Properties predicted by machine learning (not calculations):

* Si12Ag8Pt10Au9 (space group I-42d, No. 122): ML-r²SCAN DOS at the Fermi level 0.234 per eV per atom
* a-Te0.48Bi0.39Ta0.13O1.87: ML-r2SCAN+rVV10 (remark: a learned potential made the glass) average coordination number of the cations 4.90
* ReScNa2N4 (space group I-4, No. 82): ML-r2SCAN shifted to the HSE06 gap index of refraction at 589 nm for light polarized perpendicular to the c-axis 2.52
* C12H14ClNiN2 (space group R3, No. 146): ML-r2SCAN+rVV10 shifted to the HSE06 gap n(0) 1.75
* RuCdF6 (space group P-31c, No. 163): ML-r2SCAN shifted to the HSE06 gap long-wavelength birefringence 0.032
* Sr7Hg9GeSe18 (space group P21/m): ML-r2SCAN+SOC r2SCAN band gap with spin-orbit coupling 1.14 eV
* TlRb3O2 (space group Pnma, No. 62): ML-r2SCAN shifted to the HSE06 gap index of refraction for c-polarized light (589 nm) 2.10
* LaSI (space group Pnma): ML-r2SCAN+rVV10 shifted to the HSE06 gap direct optical absorption coefficient α at λ = 589 nm 0.0 per μm
* MgGa2Se2S2 (space group P1): ML-r²SCAN transverse sound velocity 2.44 km s⁻¹
* NbLaN2 (space group Pnma, No. 62): ML-r²SCAN Im ε_inter at ħω = 1.5 eV 15.5
* Fm-3m Rb2O(111) on Pnma Ca2GeO4(100): ML-r2SCAN+rVV10 shortest nearest-neighbor distance across the interface 2.21 Å
* SnAl8Li2Ba3S17 (space group P-62m, No. 189): ML-r²SCAN maximum energy harvesting figure of merit 1.16 GPa
* Pm-3m NbIr3(110) on Pnma ScAlO3(001): ML-r2SCAN+rVV10 with HSE06 band edges (remark: this method failed a lab check) Schottky barrier to the valence band 3.53 eV
* V3B2/GaN(0001) Schottky junction: ML-r2SCAN with HSE06 band edges (remark: this method failed a lab check) Schottky barrier to the valence band 2.47 eV
* CrB4(100) [Pnnm]/GaN(11-20) [P6_3mc] interface: ML-r2SCAN+rVV10 interface dipole -0.46 eV
* RhAlMnMg8Y (space group I-4, No. 82): ML-r²SCAN predicted E_g^SOC 0.00 eV